Estimated by a model fitted to DFT

* NdZn (111) (Pm3̄m)/TaAs₂ (201̄) (C2/m): ML-predicted r2SCAN+rVV10 work of separation 2.5 J/m²
* ZrGeTe₄ (010) (Cmc2₁)/MgAl₂O₄ (110) (Fd3̄m): ML-predicted r2SCAN+rVV10 work of separation 0.44 J/m²
* Ca (001)/N-terminated tungsten carbide-type TaN (0001) interface: ML-predicted r2SCAN+rVV10 (remark: this method has passed no lab check, and failed one on pairs that react) work of separation 4.12 J/m²
* P4/nmm BaHCl(001) on Pnnm RuAs2(010): ML-predicted r2SCAN+rVV10 work of separation 0.34 J/m²
* I4/mcm CuAl2(110) on P-3m1 ZrS2(0001): ML-predicted r2SCAN+rVV10 (remark: this method failed a lab check: work of separation) work of separation 0.65 J/m²
* Fm-3m Co(100) on I4/mcm Fe2B(101): ML-predicted r2SCAN+rVV10 work of separation 4.7 J/m²
* P63mc ZnO(11-20) on Pnna BiNbO4(100): ML-predicted r2SCAN+rVV10 work of separation 1.48 J/m²
* Ni₂In₃ (011̄1) (P3̄m1)/Ba₂ZrO₄ (001) (I4/mmm): ML-predicted r2SCAN+rVV10 (remark: this method failed a lab check: work of separation) work of separation 0.84 J/m²
* ZrS₂ (0001) (P3̄m1)/MgI₂ (0001) (P3̄m1): ML-predicted r2SCAN+rVV10 work of separation 0.23 J/m²
* HoRh (100) (Pm3̄m)/SrCl₂ (110) (Fm3̄m): ML-predicted r2SCAN+rVV10 (remark: this method failed a lab check: work of separation) work of separation 0.77 J/m²
* TaS₃ (101̄) (P2₁/m)/W (110) (Pm3̄n): ML-predicted r2SCAN+rVV10 work of separation 2.67 J/m²
* ZrNi₃ (101̄0) (P6₃/mmc)/PtO₂ (110) (Pnnm): ML-predicted r2SCAN+rVV10 (remark: this method failed a lab check: work of separation) work of separation 4.02 J/m²
* P6/mmm YSi2(10-11) on R-3m Ti5Al2C3(0001): ML-predicted r2SCAN+rVV10 work of separation 3.42 J/m²
* Ru (0001)/BeO (112̄0) interface: ML-predicted r2SCAN+rVV10 (remark: this method failed a lab check: a work of adhesion's change between two substrates) work of separation 1.08 J/m²
* Zr (101̄0) (P6₃/mmc)/Lu (0001) (P6₃/mmc): ML-predicted r2SCAN+rVV10 work of separation 3.06 J/m²
* Na (110) (Im3̄m)/MgO (100) (Fm3̄m): ML-predicted r2SCAN+rVV10 (remark: this method failed a lab check: work of separation) work of separation 0.2 J/m²
* Te₂O₅ (101̄) (P2₁)/KTbS₂ (0001) (R3̄m): ML-predicted r2SCAN+rVV10 work of separation 0.47 J/m²
* LaSe (100) (Fm3̄m)/Mo₂N (001) (I4₁/amd): ML-predicted r2SCAN+rVV10 work of separation 1.85 J/m²
* NbSe₂ (0001) (P6₃/mmc)/LaRh₂ (111) (Fd3̄m): ML-predicted r2SCAN+rVV10 work of separation 2.02 J/m²
* Co₂MnSi (111) (Fm3̄m)/TiAl₃ (112) (I4/mmm): ML-predicted r2SCAN+rVV10 work of separation 3.9 J/m²
* P-31m Ta2N(10-10) on R-3c NdAlO3(10-14): ML-predicted r2SCAN+rVV10 (remark: this method failed a lab check: work of separation) work of separation 2.32 J/m²
* Pm-3m NdCd(110) on Cmce BaB2Se6(001): ML-predicted r2SCAN+rVV10 (remark: this method failed a lab check: work of separation) work of separation 1.9 J/m²
* TbAs (100) (Fm3̄m)/Mg₃NF₃ (100) (Pm3̄m): ML-predicted r2SCAN+rVV10 (remark: this method failed a lab check: work of separation) work of separation 1.17 J/m²
* Ag₂F (101̄0) (P3̄m1)/ZrAl₃ (001) (I4/mmm): ML-predicted r2SCAN+rVV10 work of separation 2.99 J/m²
* HfGe₂ (001) (Cmcm)/Zr (101̄1) (P6₃/mmc): ML-predicted r2SCAN+rVV10 work of separation 3.8 J/m²
* P4132 Mo3Al2C(110) on Pmc21 ScAlN2(010) [wurtzite (10-10)]: ML-predicted r2SCAN+rVV10 (remark: this method failed a lab check: work of separation) work of separation 3.08 J/m²
* NiGe (001) (Pnma)/Ba₂ZrS₄ (001) (I4/mmm): ML-predicted r2SCAN+rVV10 (remark: this method failed a lab check: work of separation) work of separation 0.83 J/m²
* PrMg₂ (111) (Fd3̄m)/Mg (101̄1) (P6₃/mmc): ML-predicted r2SCAN+rVV10 work of separation 1.58 J/m²
* Im-3m Ta(100) on P6/mmm BaAg5(11-21): ML-predicted r2SCAN+rVV10 work of separation 2.46 J/m²
* Cr (111) (Im3̄m)/Li₂Te (111) (Fm3̄m): ML-predicted r2SCAN+rVV10 (remark: this method failed a lab check: work of separation) work of separation 1.26 J/m²
* Cs₂PtCl₆ (100) (Fm3̄m)/Cd₂GeAs₄ (001) (Pnma): ML-predicted r2SCAN+rVV10 work of separation 0.18 J/m²
* Ti₂N (210) (P4₂/mnm)/NiS (022̄1) (R3m): ML-predicted r2SCAN+rVV10 work of separation 3.77 J/m²